Estimates, from a fitted model

# ML-estimated thermal conductivity λ [W/(cm K)]; ML-estimated highest Γ-point phonon frequency [THz]; ML-estimated indentation hardness [gigapascals]
RbSiTe3 = 0.0070 13.1 1.13
YHf2Cl11 = 0.0110 11.4 1.23
VHo3O7 = 0.0138 25.2 9.7
Rh3YbC3 = 0.131 30.4 8.8
CoBr = 0.0302 7.44 1.23
Zr2Sm2S7 = 0.0106 11.4 3.82
TmPdSb [F-43m] = 0.0313 5.22 4.96
BiCoSeO = 0.0329 14.5 2.54
Hf2La2CO8 = 0.0190 34.8 7.3
Ag0.06Ti0.94C0.91 = 0.294 20.4 29.5
CuAs2 [P21/c, monoclinic] = 0.096 8.13 4.78
SiAg2S3 [Cmc21, orthorhombic] = 0.00271 17.5 1.80
LaCu0.873Ca0.097Sb2 = 0.102 5.24 2.92
GaNaSe2 [I-42d, tetragonal] = 0.0219 7.95 1.51
SrH4SO6 = 0.0104 86.5 1.26
Zn0.19Co2.81O4 = 0.100 20.0 13.1